Machine-learning estimates for materials that may not exist (not calculations)

Pnma HfSi(210) on Amm2 KNbO3(100); ML-r2SCAN+rVV10 (remark: this method failed a lab check); interface separation energy: 0.8 J m-2
P-4m2 AlGaAs2(112) [zincblende (110)] on P4/nmm PbBrF(001); ML-r2SCAN+rVV10 (remark: this method failed a lab check); interface separation energy: 0.3 J m-2
Hf(10$\bar{1}$1) deposited on VIr$_{3}$(100); ML-r2SCAN+rVV10 (remark: this method failed a lab check); interface separation energy: 6.2 J m-2
R-3m KNdTe2(10-14) on Fm-3m Cu(110), fit 3; ML-r2SCAN+rVV10 (remark: this method failed a lab check); interface separation energy: 1.3 J m-2